ML estimates for possibly hypothetical materials

| compound | theory | remark | work of interfacial separation per unit area [J/m2] |
|---|---|---|---|
| Ag(001) on La2SiO5(100) (X1 oxyorthosilicate structure) | ML-r2SCAN+rVV10 | this method failed a lab check | 0.8 |
| Al (001) on a LaScO3 (001) substrate | ML-r2SCAN+rVV10 | this method failed a lab check | 1.4 |
| Ta(110) on Mo2C(110) (ζ-Fe2N structure) | ML-r2SCAN+rVV10 | this method failed a lab check | 4.9 |
| In (101) on a SrF2 (110) substrate | ML-r2SCAN+rVV10 | this method failed a lab check | 0.4 |
| TiN (001) on a SnO2 (101) substrate | ML-r2SCAN+rVV10 | this method failed a lab check | 2.2 |
| Sn (100) on a ZnO (10−10) substrate | ML-r2SCAN+rVV10 | this method failed a lab check | 0.9 |
| Al (001) on a MoO3 (100) substrate | ML-r2SCAN+rVV10 | this method failed a lab check | 2.3 |
| Sn (100) on a Li2SiO3 (100) substrate | ML-r2SCAN+rVV10 | this method failed a lab check | 0.3 |